| crystal | symmetry | system | functional | lattice thermal conductivity κl in the absence of isotopic disorder [W/(m·K)] |
|---|---|---|---|---|
| Ag₂GeSnTe₃O | Cm | temperature: 300 K | ML-r2SCAN+rVV10 | 0.6 |